Please note that all values here are machine-learned estimates of the indicated method's results, not actual calculations or measurements. Some random noise has been added.

The ML-predicted r2SCAN meta-GGA number for the bulk-to-interface transfer energy (dopant energy at the best interface site minus that in the semiconductor) of substitutional Be at the Ti3Cu4/Si(110) interface (remark: an idealized interface) is about -1.85 eV.
System: W(110) on NbB(010) (CrB structure) with a sheet density of 1.1e15 H atoms per cm² where the two meet (remark: not checked against measurements); functional: ML-predicted r2SCAN meta-GGA; relaxed separation energy per unit area: 3.6 J/m^2.
For the defect-pair binding energy (all species neutral, positive for attraction) of the nearest-neighbour pair of Te substituting for S and Na on the Mo sublattice in 1L-MoS2, ML-predicted HSE06 hybrid DFT yields about 0.4 eV.
For a system consisting of a single In atom replacing Si at the plane of contact between Mo3Si and Si(110) (remark: an idealized interface), the ML-predicted r2SCAN meta-GGA bulk-to-interface segregation energy is -1.57 eV.
What does ML-predicted r2SCAN meta-GGA give for the dopant segregation energy (positive if the dopant prefers the semiconductor interior to every interface site) of the V3Ge/Si(111) heterointerface hosting one Co atom in an interstitial position (remark: an idealized interface)? -2.58 eV.
Result for Ga on the Ge sublattice at the interface of Ge(100) with an overlayer of a-Sc0.9Si0.1O1.55 (remark: an idealized interface; a learned potential made the glass), ML-predicted r2SCAN meta-GGA level, bulk-to-interface segregation energy: -0.60 eV.
The segregation energy per dopant atom that ML-predicted r2SCAN meta-GGA assigns to the TaSi2 (CrSi2 type)/Ge(111) heterointerface hosting an interstitial Nb atom (remark: an idealized interface) is -3.3 eV.
The association energy (neutral defects, > 0 is attractive) that ML-predicted HSE06 hybrid DFT assigns to the In–vacancy complex (In_Si–V_Si) in 4H-silicon carbide (P6_3mc) is 0.4 eV.
We report the ML-predicted HSE06 hybrid DFT complex binding energy (energy released on pairing) for neutral pair from neutral constituents for the Br–Zr complex (Br$_{\mathrm{O}}$–Zr$_{\mathrm{i}}$) in bixbyite In$_2$O$_3$ as -1.6 eV.
At the ML-predicted r2SCAN+rVV10 level, the interfacial work of separation for Ta(110) on LiYF4(101) (scheelite structure) with 10.9 atoms of N per square nanometre between them (remark: this method failed a lab check: a work of adhesion's change between two substrates) is about 0.3 J/m^2.
The predicted impurity-modified work of separation for Cr(110) on TiB(210) (FeB structure) with F at a coverage of 0.17 ML trapped beneath the film (remark: not checked against measurements), using ML-predicted r2SCAN meta-GGA, is 3.7 J/m^2.
The entry for Sn at a site normally held by Si at the Si(110) face beneath a layer of NiB (remark: an idealized interface) records the ML-predicted r2SCAN meta-GGA segregation energy as about -0.26 eV.
With exchange and correlation described by ML-predicted HSE06 hybrid DFT, the incremental binding energy (separate cluster and interstitial minus the combined complex, all neutral) for a vacant site bordered by two Ga in substitutional positions in diamond cubic Si (Fd-3m) with interstitial Cl attached is 4.7 eV.
This section concerns V(110) in contact with Ti5Si3(10-10) (Mn5Si3 structure) across an interface containing a sheet density of 1.2e15 O atoms per cm² (remark: this method has passed no lab check, and failed one on pairs that react), whose interfacial work of separation (both surfaces relaxed, impurity retained by the one that binds it more strongly) in ML-predicted r2SCAN+rVV10 is about 2.7 J/m^2.
